Properties predicted by machine learning for materials that may not exist (not simulated directly).

hexagonal Ba8Zn4CoNiRh2 (space group #187)
functional: ML-DFT-r2SCAN
N(E_F) with SOC: 0.644 per eV per atom

tetragonal BaGe2Zn2 (space group #139)
functional: ML-DFT-r2SCAN
N(E_F) with SOC: 0.215 per eV per atom